Estimates for ideal, clean interfaces

At the ML-r2SCAN+rVV10 level, P21/m TaS3(10-2) on P4/nmm BaHI(001) (remark: this method failed a lab check: work of separation) shows a work per unit area to separate the interface into two free surfaces of 0.16 J m⁻².
At the ML-r2SCAN+rVV10 level, I4/mcm Nb₅Si₃ (110) on top of C2/m ZnV₂O₆ (201) (remark: this method failed a lab check: work of separation) shows a work per unit area to separate the interface into two free surfaces of 2.97 J m⁻².
According to ML-r2SCAN+rVV10, P63/mmc Ti(0001) on P63/mcm Y5Ge3(0001) has a work per unit area to separate the interface into two free surfaces of 2.89 J m⁻².
According to ML-r2SCAN+rVV10, the V (110)–CrB-type NbB (010) interface (remark: this method has passed no lab check, and failed one on pairs that react) has a reversible work per unit area to separate the interface into two free surfaces of 4.7 J m⁻².
According to ML-r2SCAN+rVV10, Imma BaAg2(011) on I4/mcm Nb5Ge3(101) has a work per unit area to separate the interface into two free surfaces of 1.69 J m⁻².
According to ML-r2SCAN+rVV10, P-42₁m BaS₃ (001) on top of Pbca HfO₂ (001) has a work per unit area to separate the interface into two free surfaces of 0.74 J m⁻².
At the ML-r2SCAN+rVV10 level, Cmc21 ZrGeTe4(010) on Pnnm InS(010) shows a work per unit area to separate the interface into two free surfaces of 0.28 J m⁻².
At the ML-r2SCAN+rVV10 level, F-43m CdSe (110) on top of I-42m Cu₂ZnSiTe₄ (103) shows a work per unit area to separate the interface into two free surfaces of 0.5 J m⁻².
At the ML-r2SCAN+rVV10 level, Pnma TiB (210) on top of Cmce Ba₂PdF₆ (100) (remark: this method failed a lab check: work of separation) shows a work per unit area to separate the interface into two free surfaces of 1.95 J m⁻².
According to ML-r2SCAN+rVV10, Fm-3m YH2(111) on P63/mmc WS2(0001) (remark: this method failed a lab check: work of separation) has a work per unit area to separate the interface into two free surfaces of 0.71 J m⁻².
According to ML-r2SCAN+rVV10, P-3m1 TiS2(0001) on Fm-3m CaS(100) has a work per unit area to separate the interface into two free surfaces of 0.37 J m⁻².
At the ML-r2SCAN+rVV10 level, P4/mmm MnPt (110) on top of Pm-3m ScF₃ (110) (remark: this method failed a lab check: work of separation) shows a work per unit area to separate the interface into two free surfaces of 0.76 J m⁻².